Estimates, from a fitted model

# ML-estimated bulk modulus K [GPa]; ML-estimated Debye characteristic temperature [K]; ML-estimated formation enthalpy [eV per atom]
H7S8Tl4V, 16.4, 146, -0.33
Cr3Ge7, 109, 427, -0.03
NaAs(GeBr3)2 (space group C2/c), 14.0, 145, -0.84
W5GaBi2, 174, 246, 0.27
Re0.9Ru0.1O2, 272, 485, -1.55
MgCl, 33.6, 336, -1.62
Ti3Si0.59Ge0.41C2, 173, 739, -0.90
Cd3O, 67, 172, -0.49